| Crystal | Symmetry | Method | Predicted band gap [eV] |
|---|---|---|---|
| tetragonal Sn₂BeMgP₄ | I-4, no. 82 | ML-r²SCAN | 1.44 |